# Values estimated by a neural network for real and hypothetical materials (not calculations)

ML-r2SCAN+rVV10 run on Bi (R-3m), dilute S solute finished: heat of solution ΔH_sol from the pure element = 0.30 eV
ML-DFT-r2SCAN run on Rh (Fm-3m), dilute Nb solute finished: heat of solution ΔH_sol from the pure element = -2.01 eV